Approximate values from a learned model for materials that may not exist (not first-principles results)

- RuCo2 (space group P63/mmc): ML-r2SCAN meta-GGA plasma frequency 4.99 eV
- triclinic C11H16Cl2CuN4 (space group P-1): ML-r²SCAN+rVV10 B_0 13.7 GPa